Estimates for ideal, clean interfaces

surrogate r2SCAN+rVV10 predicts that a V3Sb(100) [Pm-3n]/Nb3B4(001) [Immm] stack has a separation work of 4.3 J m⁻². surrogate r2SCAN+rVV10 gives the interface between Ti(0001) and Hf-terminated HfB2(0001) (remark: this method has passed no lab check, and failed one on pairs that react) an ideal work of separation (W_sep) of 4.5 J m⁻². surrogate r2SCAN+rVV10 gives an Au(100) [Fm-3m]/CsF(110) [Fm-3m] stack (remark: this method failed a lab check: work of separation) a separation work of 0.4 J m⁻². surrogate r2SCAN+rVV10 predicts that a BiTi8O7(010) [Cmmm]/Sc5Ge3(10-10) [P63/mcm] stack has a separation work of 2.4 J m⁻². surrogate r2SCAN+rVV10 gives a Co2MnSi(110) [Fm-3m]/ThNi2(10-10) [P6/mmm] stack a separation work of 4.2 J m⁻². surrogate r2SCAN+rVV10 gives a Ca(111) [Fm-3m]/MnPS3(001) [C2/m] stack (remark: this method failed a lab check: work of separation) a separation work of 1.8 J m⁻². surrogate r2SCAN+rVV10 gives a WC(10-10) [P-6m2]/TaSi2(10-10) [P6422] stack a separation work of 3.8 J m⁻². surrogate r2SCAN+rVV10 predicts that a HfW2(110) [Fd-3m]/TiB(101) [Pnma] stack has a separation work of 5.1 J m⁻². surrogate r2SCAN+rVV10 gives the interface between Hf(0001) and Sr-terminated SrHfO3(010) (remark: this method failed a lab check: a work of adhesion's change between two substrates) an ideal work of separation (W_sep) of 1.4 J m⁻². surrogate r2SCAN+rVV10 predicts that a ThSiO4(100) [I41/amd]/GeS(100) [Pnma] stack has a separation work of 0.5 J m⁻². surrogate r2SCAN+rVV10 gives an In(101) [I4/mmm]/Ge4As2Te7(0001) [R-3m] stack (remark: this method failed a lab check: work of separation) a separation work of 0.5 J m⁻². surrogate r2SCAN+rVV10 predicts that the interface between Ir(111) and TiAl-terminated Ti3AlN(001) (remark: this method has passed no lab check, and failed one on pairs that react) has an ideal work of separation (W_sep) of 5 J m⁻². surrogate r2SCAN+rVV10 gives a GaGeTe(0001) [R-3m]/BaZnOS(011) [Cmcm] stack a separation work of 0.4 J m⁻². surrogate r2SCAN+rVV10 gives a TaSi2(10-11) [P6422]/TmIn3(110) [Pm-3m] stack a separation work of 2.4 J m⁻². surrogate r2SCAN+rVV10 predicts that a MoO2(001) [P42/mnm]/Ni2B(110) [I4/mcm] stack has a separation work of 2.4 J m⁻². surrogate r2SCAN+rVV10 predicts that P-6m2 ZrTe(11-20) on C2/c YNbO4(010) (remark: this method failed a lab check: work of separation) has a separation work of 0.7 J m⁻².